Approximate values from a learned model for materials that may not exist.

[ML-r²SCAN] Nb2Cr (space group I4/mmm, tetragonal): unscreened plasma frequency = 6.55 eV
[ML-r2SCAN+U+rVV10] MnRh2I2Br6 (space group C2/m, monoclinic): mh = 2.97 m0
[ML-r²SCAN] YOs2 (space group P6_3/mmc, hexagonal): predicted Eg = 0.00 eV
[ML-r2SCAN+rVV10] amorphous B44C24H22Si10 at 1.457 g/cm³ (remark: a learned potential made the glass): ΔE_form = 0.24 eV per atom
[ML-r²SCAN] TlSr12Cu11Sc12S36 (space group Imm2, orthorhombic): predicted Eg = 0.79 eV
[ML-r²SCAN] Be2GeO4 (space group Pmn2_1, orthorhombic) (remark: without LO-TO splitting): highest Γ-point phonon frequency = 959 cm-1
[an ML model of a dielectric-dependent hybrid with spin–orbit coupling] PbZrO3–SrHf0.5Ti0.5O3 heterointerface, (001) orientation, at the in-plane lattice constant of SrTiO3 (remark: this method failed a lab check): valence band lineup (PbZrO3 measured from SrHf0.5Ti0.5O3) = 1.19 eV
[ML-r²SCAN] SrCaHf7O16 (space group R3): predicted Eg = 5.00 eV
[ML-r²SCAN] Ir (iridium) (space group Fm-3m, cubic), nickel dissolved at low concentration: heat of solution ΔH_sol from the pure element = 0.22 eV
[ML-r²SCAN] Zr2Zn3Ga4N7 (space group P-42m, tetragonal): unscreened plasma frequency = 3.21 eV
[an ML model of a dielectric-dependent hybrid with spin–orbit coupling] SrHfO3–LaGa0.5Sc0.5O3 heterointerface, (001) orientation, at the in-plane lattice constant of Sr0.5Pb0.5Hf0.25Ti0.75O3 (remark: this method failed a lab check): valence band lineup (SrHfO3 measured from LaGa0.5Sc0.5O3) = -0.47 eV
[ML-r2SCAN+rVV10 with HSE06 band edges] Cu(111) bonded to calcite-type CaCO3(10−14): Ec − EF at the interface = 3.73 eV
[ML-HSE] Na2VO2(PO4) (space group P2_1/c, monoclinic): predicted Eg = 4.96 eV
[ML-r2SCAN+rVV10] GeSiAsTe glass (atomic ratio Ge:Si:As:Te = 29:14:20:37) (remark: a learned potential made the glass): ΔE_form = 0.07 eV per atom
[ML-r²SCAN] Nd4Ge2Sb (space group I-42d, tetragonal): bulk elastic modulus = 60 GPa
[ML-r2SCAN+U+rVV10] Cs2MoCl6 (space group Fm-3m): predicted Eg = 1.20 eV